Rough figures, taken from calculations and perturbed at random.

Property: solute segregation energy at the strongest trapping site; system: Mn solute in Pt at 700 K; approximate r²SCAN value: about -0.1 eV.
Within the approximate r²SCAN approximation, the solute segregation energy at the strongest trapping site for Hf solute in Ti at 700 K takes the value -0.02 eV.
In this work, the solute segregation energy at the strongest trapping site for Tc solute in Ti at 850 K at the approximate r²SCAN level is about -0.71 eV.
The approximate r²SCAN value of the solute segregation energy at the strongest trapping site for Zr in Ta at 700 K is -0.9 eV.
The predicted solute segregation energy at the strongest trapping site for Co solute in Ir at 500 K, using approximate r²SCAN, is -0.19 eV.
We report the approximate r²SCAN solute segregation energy at the strongest trapping site for Sn solute in Pt at 700 K as -0.8 eV.
The short answer is that the approximate r²SCAN solute segregation energy at the strongest trapping site for C solute in Co at 750 K is about -1.1 eV.
The approximate r²SCAN solute segregation energy at the strongest trapping site for Co solute in Rh at 500 K is -0.36 eV.
